- a-Hf0.5Mg0.5O0.91N0.39/4H-SiC heterojunction: ML-r2SCAN with hybrid band edges (remark: a learned potential made the glass; this method failed a lab check) CBM of the insulator relative to the semiconductor 0.1 eV
- a-Lu0.8Ti0.2O1.6/GaN heterojunction: ML-r2SCAN with hybrid band edges (remark: a learned potential made the glass; this method failed a lab check) CBM of the insulator relative to the semiconductor 1.4 eV